Estimated by a model fitted to DFT

formula & theory & remark & work of separation [J/m²] \\
\hline
Ti$_{9}$Se$_{2}$ (010)/NbAu$_{2}$ (10$\bar{1}$1) junction & ML-predicted r2SCAN+rVV10 & - & 2.66 \\
Pmmn CuTe(001) on R-3m RbHoSe2(10-14) & ML-predicted r2SCAN+rVV10 & this method failed a lab check: work of separation & 0.3 \\
TiAl (101)/Ag$_{5}$SbS$_{4}$ (110) junction & ML-predicted r2SCAN+rVV10 & this method failed a lab check: work of separation & 2.37 \\
Pnma Cr3C(010) on Fd-3m C(111) & ML-predicted r2SCAN+rVV10 & this method failed a lab check: work of separation & 6.88 \\
BaZnO$_{2}$ (01$\bar{1}$2)/SrS (100) junction & ML-predicted r2SCAN+rVV10 & - & 1.03 \\
YIr$_{2}$ (111)/V$_{3}$B$_{2}$ (110) junction & ML-predicted r2SCAN+rVV10 & - & 4.17 \\
P4/mmm TaRu(111) on Fd-3m YPt2(110) & ML-predicted r2SCAN+rVV10 & - & 4.34 \\
NiMnSb (100)/Pd$_{3}$Sn (111) junction & ML-predicted r2SCAN+rVV10 & - & 2.84 \\
I4/mmm SrGa4(112) on Pnma YCuS2(100) & ML-predicted r2SCAN+rVV10 & this method failed a lab check: work of separation & 0.67 \\
LaPb$_{3}$ (110)/Sr$_{2}$Ta$_{2}$O$_{7}$ (010) junction & ML-predicted r2SCAN+rVV10 & this method failed a lab check: work of separation & 0.92 \\
Cmcm ScSi(111) on I41/amd Mo2N(100) & ML-predicted r2SCAN+rVV10 & - & 2.67 \\
Mo$_{3}$Ge (100)/Ti$_{2}$AlN (0001) junction & ML-predicted r2SCAN+rVV10 & - & 4.9 \\
TaAs$_{2}$ (20$\bar{1}$)/Ag$_{2}$BaGeS$_{4}$ (001) junction & ML-predicted r2SCAN+rVV10 & this method failed a lab check: work of separation & 0.64 \\
Bi$_{3}$Se$_{4}$ (0001)/CuAu$_{3}$ (111) junction & ML-predicted r2SCAN+rVV10 & - & 0.74 \\
PtSi (011)/V$_{2}$B$_{3}$ (111) junction & ML-predicted r2SCAN+rVV10 & - & 2.64 \\
TiSi$_{2}$ (001) [Fddd]/PdSb$_{2}$ (111) junction & ML-predicted r2SCAN+rVV10 & - & 2.8 \\
P63/mmc Ti(10-10) on Fm-3m LaTe(100) & ML-predicted r2SCAN+rVV10 & - & 2.07 \\
PdTe (10$\bar{1}$0)/Pb (100) junction & ML-predicted r2SCAN+rVV10 & - & 0.94 \\
Fm-3m Ni(100) on P63/mmc Ti2AlN(0001) & ML-predicted r2SCAN+rVV10 & - & 5.53 \\
TiSi (210)/Ta$_{2}$C (10$\bar{1}$0) junction & ML-predicted r2SCAN+rVV10 & - & 4.92 \\
ScSb (100)/Ni$_{3}$Sn$_{4}$ (001) junction & ML-predicted r2SCAN+rVV10 & - & 1.22 \\
P4/mmm FeNi(101) on P63/mmc MoS2(0001) & ML-predicted r2SCAN+rVV10 & this method failed a lab check: work of separation & 1.28 \\
CaCN$_{2}$ (01$\bar{1}$2)/KBr (110) junction & ML-predicted r2SCAN+rVV10 & - & 0.45 \\
Ga (001)/Ag (111) junction & ML-predicted r2SCAN+rVV10 & - & 1.6 \\